Properties predicted by machine learning for real and hypothetical materials

I4/mmm MoSi₂(001) on top of F-43m CuI(110)
functional: ML-r²SCAN+rVV10
remark: this method failed a lab check
ideal work of separation: 0.88 J m-2